Estimates from a network trained on simulations (not first-principles results):

When tetragonal Li2CaSiTe4 (space group I-42m, No. 121) is calculated with ML-r2SCAN, the electronic permittivity by r2SCAN is 6.6. When HfZnCo2Ir8 (space group P42/mmc) is calculated with ML-r2SCAN, the formation energy is -0.2 eV per atom. When (La2O3)0.336(Al2O3)0.202(SiO2)0.319(Ta2O5)0.143 glass is calculated with an ML model of a learned potential, the density is 5.3 g/cm³. We ran ML-r2SCAN on the (150) orthorhombic N2GaH surface (space group Cmcm, No. 63) and found that its surface energy is 0.8 J/m². We ran ML-r2SCAN on the neutral point defect Va_{Hf} in tetragonal Hf4Ni4Si7 (space group I4/mmm, No. 139) (Hf-rich conditions) and found that its formation energy is 3.7 eV. When (SiO2)0.47(CaO)0.42(ZrO2)0.11 glass is calculated with ML-r2SCAN with HSE06's shift (remark: a learned potential made the glass; this method failed a lab check), the estimated Tauc gap is 5.9 eV. When amorphous SiO2/HfO2 with an oxide layer of 75% Sn and 25% Al is calculated with ML-r2SCAN (remark: a learned potential made the glass; this method failed a lab check; the HfO2 is largely crystalline), the threshold shift is 0.02 V. When tetragonal MgGa2GeN4 (space group I-42m, No. 121) is calculated with ML-r2SCAN, the mean lattice thermal conductivity with one isotope of each element at 300 K by the Boltzmann equation in r2SCAN is 101 W/(m K). We ran ML-r2SCAN on the (001) surface of BaSrOTe (space group Cmcm) and found that its surface energy is 0.4 J/m². When the point defect Va_{O} in double perovskite NaLa2RuO6 is calculated with ML-HSE06 (remark: further charges may be stable), the transition level above valence band (0/-1) is 2.3 eV. When the point defect Ba_{Pb} in orthorhombic Ca2Pb (space group Pnma, No. 62) is calculated with ML-r2SCAN with HSE06 band edges (remark: further charges may be stable), the transition level above valence band (+1/0) is 0.1 eV. When monoclinic Y5Sn4 (space group C2/m, No. 12) is calculated with ML-r2SCAN, the estimated band gap is 0.0 eV.